Machine-learning estimates, not calculations

ML-r2SCAN+rVV10 run on AgMg (110)/V-ended VB2 (0001) (remark: this method has passed no lab check, and failed one on pairs that react) finished: separation work = 3.2 J/m2